Crystal	Symmetry	Case	Functional	Ionization energy [eV]
C12H14O16Ba3	P-1	(001) surface, from the bulk band edges	ML-HSE06	6.71
InAsS3	Cmc21	(010) surface, from the bulk band edges	ML-HSE06	6.30
AgP2	P21/c	(001) surface, from the bulk band edges	ML-r2SCAN	4.82
rhombohedral CdSiO₃	R-3	(10-14) face, from the bulk band edges	ML-HSE06	8.06
ScNbNi2Sn2	Pmn21	(011) surface, from the bulk band edges	ML-HSE06	4.32
tetragonal Ga₂GeS	I-42d	(110) face, from the bulk band edges	ML-r2SCAN	5.22
triclinic C₁₀H₉NO₂Se	P-1	(001) face, from the bulk band edges	ML-r2SCAN	5.32
rhombohedral SrIr₄(AsSe₄)₆	R-3	(0001) face, from the bulk band edges	ML-HSE06	5.83
tetragonal LuAgTiO₄ (lutetium silver titanium oxide)	P4/nmm	(100) face, from the bulk band edges	ML-HSE06	6.24
cubic SrMnWO₆ (strontium manganese tungsten oxide)	F-43m	(100) face, from the bulk band edges	ML-r2SCAN+U	6.79
orthorhombic SnS (tin sulfide)	Pnma	(101) face, from the bulk band edges	ML-HSE06	4.85
LaAu2(MoO4)4	C2/m	(100) surface, from the bulk band edges	ML-HSE06	7.38
β-Ca₃Al₂N₄	-	(101) face, from the bulk band edges	ML-HSE06	3.51
rhombohedral LaCoO₃ (lanthanum cobalt oxide)	R-3c	(10-14) face, from the bulk band edges	ML-HSE06	7.03
RbSb2	C2/m	(20-1) surface, from the bulk band edges	ML-r2SCAN+rVV10	3.42
orthorhombic P₂S₅	Fdd2	(100) face, from the bulk band edges	ML-r2SCAN+rVV10	6.64
HfSnSi2O7	C2	(001) surface, from the bulk band edges	ML-r2SCAN	6.57
CsRb2BAs2	C2/c	(221) surface, from the bulk band edges	ML-HSE06	3.08
orthorhombic ZrMoO₅ (zirconium molybdenum oxide)	P2₁2₁2₁	(021) face, from the bulk band edges	ML-HSE06	9.54
rhombohedral Sr₃PuO₆ (strontium plutonium oxide)	R-3	(11-20) face, from the bulk band edges	ML-HSE06	4.57
orthorhombic CsHSi₂O₅	Pnma	(210) face, from the bulk band edges	ML-HSE06	7.95
ZnIn4As4Te	Cc	(001) surface, from the bulk band edges	ML-r2SCAN	4.89
trigonal SnV₂I₆ (tin vanadium iodide)	P-31m	(20-21) face, from the bulk band edges	ML-HSE06	5.79
UAl4MoSe6O6	Fmmm	(111) surface, from the bulk band edges	ML-HSE06	6.39
orthorhombic KMg₂BiTe (potassium magnesium bismuth telluride)	Pnma	(101) face, from the bulk band edges	ML-r2SCAN+rVV10	3.54
tetragonal SrCu₂S₂ (strontium copper sulfide)	I4₁/amd	(100) face, from the bulk band edges	ML-HSE06	5.07
MgNiMnF6	P-31c	(3-1-21) surface, from the bulk band edges	ML-HSE06	7.94
hexagonal BaO (barium oxide)	P6₃mc	(10-12) face, from the bulk band edges	ML-HSE06	3.50
triclinic YSbTeS₂	P-1	(1-10) face, from the bulk band edges	ML-r2SCAN+rVV10	5.47
Ba3La2NCl8F	Pna21	(101) surface, from the bulk band edges	ML-HSE06	6.08
tetragonal HgF₂ (mercury fluoride)	P4₂/mnm	(100) face, from the bulk band edges	ML-HSE06	9.29
cubic Rb₂TiBr₆ (rubidium titanium bromide)	Fm-3m	(110) face, from the bulk band edges	ML-r2SCAN	6.74